Estimates for ideal, clean interfaces

* CaCd2P2(10-11)/BaAgP(0001) stack: ML-r2SCAN+rVV10 work of separation per unit area 0.79 J/m²
* HfSi2(021)/LaZn(110) stack: ML-r2SCAN+rVV10 work of separation per unit area 2.63 J/m²
* ErSb(100)/PtGe2(101) stack: ML-r2SCAN+rVV10 work of separation per unit area 1.43 J/m²
* Ti2C(111)/HfMo2(111) stack: ML-r2SCAN+rVV10 work of separation per unit area 5.69 J/m²
* Zr2Si(101)/AgAlSe2(101) stack: ML-r2SCAN+rVV10 (remark: this method failed a lab check: work of separation) work of separation per unit area 2.03 J/m²
* TiSi(110)/c-BN(110) stack: ML-r2SCAN+rVV10 (remark: this method failed a lab check: work of separation) work of separation per unit area 1.69 J/m²
* La(001) on top of ZnAl2O4(001) (spinel structure): ML-r2SCAN+rVV10 (remark: this method failed a lab check: a work of adhesion's change between two substrates) interface separation energy 1.68 J/m²
* P-6m2 NbN(10-11) on Pnma BaSi2O5(100): ML-r2SCAN+rVV10 (remark: this method failed a lab check: work of separation) work of separation per unit area 1.17 J/m²
* Fe3Si(110)/Sr2Ta2O7(010) stack: ML-r2SCAN+rVV10 (remark: this method failed a lab check: work of separation) work of separation per unit area 1.46 J/m²
* MoB2(10-11)/RuAl(111) stack: ML-r2SCAN+rVV10 work of separation per unit area 5.02 J/m²
* Y5Si3(10-10)/IrSi(101) stack: ML-r2SCAN+rVV10 work of separation per unit area 3.43 J/m²
* Fm-3m KF(100) on R-3c LaAlO3(01-12): ML-r2SCAN+rVV10 work of separation per unit area 0.66 J/m²
* Pt5Se4(001)/Pb2O3(100) stack: ML-r2SCAN+rVV10 (remark: this method failed a lab check: work of separation) work of separation per unit area 0.65 J/m²
* V6C5(0001)/ZrSi2(010) stack: ML-r2SCAN+rVV10 work of separation per unit area 4.44 J/m²
* orthorhombic BiVO4(010)/Ba2ZrO4(110) stack: ML-r2SCAN+rVV10 work of separation per unit area 1.23 J/m²
* Nb5Te4(110)/ZrSi2(001) stack: ML-r2SCAN+rVV10 work of separation per unit area 1.68 J/m²
* Cu3Al(001)/PdTe2(0001) stack: ML-r2SCAN+rVV10 work of separation per unit area 1.41 J/m²
* Fm-3m Pd(100) on P4132 Ta3Al2C(100): ML-r2SCAN+rVV10 work of separation per unit area 4.88 J/m²
* PdSi(101)/RuO2(100) stack: ML-r2SCAN+rVV10 work of separation per unit area 2.37 J/m²
* CoSi2(111)/Nb3Sn(111) stack: ML-r2SCAN+rVV10 work of separation per unit area 3.89 J/m²
* WSi2(001)/PmPo(100) stack: ML-r2SCAN+rVV10 work of separation per unit area 2.05 J/m²
* Sc5Si3(0001)/bcc W(110) stack: ML-r2SCAN+rVV10 work of separation per unit area 4.09 J/m²
* Ta2B(001)/ZnRh2O4(100) stack: ML-r2SCAN+rVV10 (remark: this method failed a lab check: work of separation) work of separation per unit area 6.17 J/m²
* CuAu3(100)/SiC(100) (F-43m) stack: ML-r2SCAN+rVV10 (remark: this method failed a lab check: work of separation) work of separation per unit area 3.97 J/m²
* SrSi6N8(010)/TeO2(100) stack: ML-r2SCAN+rVV10 work of separation per unit area 1.82 J/m²
* W(110) on top of VC(110) (rock salt structure): ML-r2SCAN+rVV10 (remark: this method has passed no lab check, and failed one on pairs that react) interface separation energy 5.71 J/m²
* Nb2B3(010)/TiSe(10-10) stack: ML-r2SCAN+rVV10 work of separation per unit area 2.39 J/m²
* Fd-3m ScNi2(111) on Imm2 Cu2GeTe3(010): ML-r2SCAN+rVV10 work of separation per unit area 2.37 J/m²
* CuZn(110) on top of N-terminated Ta2N(0001) (ε-Fe2N structure): ML-r2SCAN+rVV10 (remark: this method has passed no lab check, and failed one on pairs that react) interface separation energy 1.84 J/m²
* Fm-3m Ag(111) on I-42d SiO2(001): ML-r2SCAN+rVV10 (remark: this method failed a lab check: work of separation) work of separation per unit area 1.01 J/m²
* Pd3B(110)/Hf2S(10-12) stack: ML-r2SCAN+rVV10 work of separation per unit area 3.96 J/m²
* P4/mmm TiAl(101) on I41/a CaMoO4(101): ML-r2SCAN+rVV10 (remark: this method failed a lab check: work of separation) work of separation per unit area 1.8 J/m²